Estimates for ideal, clean interfaces

| Formula | Theory | Remark | W_sep [J/m²] |
|---|---|---|---|
| In(001)/NbAu2(10-11) junction | surrogate r2SCAN+rVV10 | - | 2.17 |
| SrPd5(0001)/MnIr(101) junction | surrogate r2SCAN+rVV10 | - | 4.13 |
| Ni5Ge3(110)/Ca3Ti2O7(110) junction | surrogate r2SCAN+rVV10 | this method failed a lab check: work of separation | 1.19 |
| ZnSnP2(100)/ZnIn2Se4(001) junction | surrogate r2SCAN+rVV10 | - | 0.77 |
| Ru2B3(10-11)/In4Te3(010) junction | surrogate r2SCAN+rVV10 | this method failed a lab check: work of separation | 1.29 |
| Fm-3m PaAs(100) on I4/m Ba2CaWO6(110) | surrogate r2SCAN+rVV10 | this method failed a lab check: work of separation | 2.2 |
| LaMg2(111)/hexagonal La(0001) junction | surrogate r2SCAN+rVV10 | - | 1.78 |
| Y3Ge5(001)/CuInO2(01-12) junction | surrogate r2SCAN+rVV10 | this method failed a lab check: work of separation | 1.17 |
| R-3m PtCoO2(01-12) on R-3m Y2C(0001) | surrogate r2SCAN+rVV10 | - | 3.98 |
| Pb(001) bonded to Co2Si-type Ni2Si(100) | surrogate r2SCAN+rVV10 | this method has passed no lab check, and failed one on pairs that react | 1.88 |
| Ta5N6(0001)/Ta2C(0001) junction | surrogate r2SCAN+rVV10 | - | 2.8 |
| CaGa4O7(100)/monoclinic Al2O3(100) junction | surrogate r2SCAN+rVV10 | - | 1.53 |
| TiSe(10-10)/AuZn(110) junction | surrogate r2SCAN+rVV10 | - | 1.03 |
| BaTiF6(10-10)/IrF3(10-14) junction | surrogate r2SCAN+rVV10 | - | 1.12 |
| ZrSi(111)/ThP(100) junction | surrogate r2SCAN+rVV10 | - | 1.81 |
| Ag(100)/Sr4As2O(001) junction | surrogate r2SCAN+rVV10 | this method failed a lab check: work of separation | 0.93 |
| Ag2BaSnSe4(001)/AgScO2(01-12) junction | surrogate r2SCAN+rVV10 | - | 0.46 |
| InI(010)/Li2AgSb(100) junction | surrogate r2SCAN+rVV10 | - | 0.68 |
| Fd-3m MgCu2(110) on Im-3m V(110) | surrogate r2SCAN+rVV10 | - | 3.58 |
| P6/mmm YB2(10-11) on Pm-3m TbHg(111) | surrogate r2SCAN+rVV10 | - | 2.36 |
| tetragonal BaTiO3(110)/LaInO3(110) junction | surrogate r2SCAN+rVV10 | - | 1.62 |
| P4/nmm ThOTe(001) on Pm-3m UO3(100) | surrogate r2SCAN+rVV10 | - | 0.69 |
| Bi2O2Se(101)/SbI3(0001) junction | surrogate r2SCAN+rVV10 | - | 0.31 |
| SrN6(001)/monoclinic Al2O3(100) junction | surrogate r2SCAN+rVV10 | - | 0.43 |